Q: What does ML-r2SCAN give for NiY2Si3 (space group Fmmm, #69)?
A: The maximum plasma frequency is 3.7 eV.

Q: What does ML-r2SCAN + spin-orbit coupling give for Rb4Ta2O3F8 (space group P-1)?
A: The bandgap (r2SCAN, SOC included) is 5.1 eV.